# Properties predicted by machine learning (not first-principles results)

[ML-r²SCAN+U] CoMo2O2(PO4)2 [P21/c]: hydrostatic bulk modulus = 101 GPa
[ML-r²SCAN+rVV10] K2TaNbCu4Se8 [Ama2]: hydrostatic bulk modulus = 24 GPa
[ML-r2SCAN meta-GGA] La2GaPt3Ge4 [I-42m, no. 121]: hydrostatic bulk modulus = 121 GPa
[ML-r2SCAN meta-GGA] TmPt2Ge2 [I4/mmm]: hydrostatic bulk modulus = 136 GPa
[ML-r2SCAN meta-GGA] CoBi64 [R32, no. 155]: hydrostatic bulk modulus = 34 GPa
[ML-r2SCAN meta-GGA] Zr3CuNi2Sb6 [P4/nmm, no. 129]: hydrostatic bulk modulus = 106 GPa
[ML-r2SCAN meta-GGA] Sn5Te4 [C2/m, no. 12]: hydrostatic bulk modulus = 36 GPa
[ML-r2SCAN meta-GGA] SrLa6AmN5 [Cmcm, no. 63]: hydrostatic bulk modulus = 60 GPa
[ML-r2SCAN meta-GGA] YScCo2Ag [Imm2, no. 44]: hydrostatic bulk modulus = 90 GPa
[ML-r²SCAN+U] NiAlCrO4 [P4_122, no. 91]: hydrostatic bulk modulus = 221 GPa
[ML-r2SCAN meta-GGA] Y3AuGa3Ge2 [P-62m, no. 189]: hydrostatic bulk modulus = 85 GPa
[ML-r²SCAN+U+rVV10] TiMoF6 [C2/m]: hydrostatic bulk modulus = 26 GPa
[ML-r2SCAN meta-GGA] Sr2RhPdGa [Cmmm]: hydrostatic bulk modulus = 53 GPa
[ML-r2SCAN meta-GGA] CeAu4Zn2 [I4/mmm, no. 139]: hydrostatic bulk modulus = 113 GPa
[ML-r2SCAN meta-GGA] CaAgSe2Al [Imm2, no. 44]: hydrostatic bulk modulus = 51 GPa
[ML-r2SCAN meta-GGA] Li2MnSnTe4 [Pc]: hydrostatic bulk modulus = 26 GPa